{"formula": "SnSc2S", "sg": "R-3m", "xc": "ML-r2SCAN", "plasma energy ħω_p [eV]": 4.10}
{"formula": "Sn2ZnHgP4", "sg": "I-4", "xc": "an ML model of an optimally tuned hybrid with spin-orbit coupling", "estimated band-gap energy [eV]": 0.99}
{"formula": "1L MoSe2 in contact with VSe2", "xc": "ML-r2SCAN+rVV10 with HSE06 band edges", "remark": "this method failed a lab check", "φBn [eV]": 1.28}
{"formula": "Pa2Ba2O7", "sg": "Imma", "xc": "ML-r2SCAN", "hole effective mass mh* [m₀]": 1.77}